Machine-learning estimates, not calculations

α-Al2O3, Nb_Al-Ni_i complex; ML-estimated HSE06 (remark: shallow levels aren't counted); +5/+4 level relative to the VBM 0.16 eV
hexagonal La2O3, Mg_La-Ni_i pair; ML-HSE06; binding energy of the complex formed via Mg_La(-1) + Ni_i(-1) → Mg_La–Ni_i(-2) 0.43 eV
Hf0.5Zr0.5O2 in hafnia's polar orthorhombic form, with Hf and Zr in alternate (001) planes, Ca substituting for Zr next to the B_Zr substitutional defect; ML-HSE06; association energy for B_Zr(0) + Ca_Zr(0) → B_Zr–Ca_Zr(0) 1.41 eV
germanium, mobile interstitial Ru [+2]; ML-HSE06; diffusion barrier 1.02 eV
InP, Cl_P-V_P pair [+1], zinc-blende; ML-predicted r2SCAN; kinetic barrier to long-range diffusion 2.17 eV
zinc-blende CdTe in F-43m, Br on Te's site next to Nb on Cd's site; surrogate HSE06; neutral binding energy 0.3 eV
BAs, diffusing Mo interstitials with charge +2, zinc-blende; surrogate r2SCAN; migration barrier 2.02 eV
zircon-type ZrSiO4 in I4_1/amd, vanadium hopping between interstitial positions, q = +2; ML-estimated r2SCAN meta-GGA; migration barrier 0.85 eV
monoclinic HfO2 in P21/c, nearest-neighbour pair of Y on the Hf sublattice and one O atom in an interstitial position; estimated HSE06; charge-neutral pair binding energy 1.08 eV
fluorite CaF2, Sc-on-Ca substitution and Cl on the F sublattice side by side; ML-HSE06 (remark: shallow levels aren't counted); +2/+1 level relative to the VBM 1.18 eV
zinc-blende ZnSe, nearest-neighbour configuration of the Ge_Zn substitutional defect and Te on the Se sublattice; ML-estimated HSE06; neutral complex dissociation energy 0.4 eV
diamond, Bi_C-Cl_i pair; surrogate HSE06; binding energy at E_F = the conduction band's bottom 1.09 eV
zinc-blende GaAs in F-43m, Be_Ga-F_As pair; ML-HSE06; binding energy (positive if they attract) (Be_Ga(-1) + F_As(0) → Be_Ga–F_As(-1)) 0.52 eV
4H-SiC in P63mc, complex of Cl on the C site and Mg in place of one C atom; ML-estimated HSE06; pair binding energy at total charge +2 1.9 eV
alpha-quartz SiO2 in P3221, vacancy of Si next to interstitial Be; ML-HSE06; binding energy (positive if they attract) (v_Si(-4) + Be_i(0) → v_Si–Be_i(-4)) 1.92 eV
ZnTe in F-43m, interstitial C diffusion, zinc-blende, charge 0; ML-estimated r2SCAN; migration energy 0.56 eV
AlAs, Li_Al + V_Al complex, q = -5, zinc-blende; ML-r2SCAN; hopping barrier for long-range diffusion 1.76 eV
bulk 2H-WSe2, Ga occupying one Se site with Cl on the Se sublattice as its nearest neighbour; ML-HSE06 (remark: shallow levels aren't counted); +1/0 charge-state transition energy above the VBM 0.18 eV
WS2 in P63/mmc, migration of interstitial Zr, bulk 2H, charge +1; ML-r2SCAN; activation energy for migration 1.63 eV
monoclinic ZrO2 in P21/c, Hf on Zr's site next to S on O's site; surrogate HSE06; binding energy associated with Hf_Zr(0) + S_O(+4) → Hf_Zr–S_O(+4) -0.01 eV
wurtzite GaN in P63mc, Mn on Ga's site next to Y on Ga's site; ML-HSE06 (remark: shallow levels aren't counted); position of the +2/+1 level above the VBM 0.39 eV
In0.5Ga0.5As, with In and Ga in alternate (001) planes (the real alloy is mostly random), Zn interstitial carrying total charge 0; estimated r2SCAN; activation energy for migration 0.51 eV
orthorhombic Si2N2O, mobile interstitial Cr, q = +3; ML-predicted HSE06; migration enthalpy 0.8 eV
rutile SnO2 in P42/mnm, C on O's site next to interstitial Li; ML-estimated HSE06; binding energy (positive if they attract) (Fermi level at the conduction band's bottom) 0.54 eV